Learned estimates of DFT results for known or invented materials (not calculations)

Calculations on NbZrO4 (niobium zirconium oxide) (C2/m) with ML-r²SCAN+U (remark: without LO-TO splitting) yield a highest-frequency Γ mode without LO–TO splitting of 819 cm-1.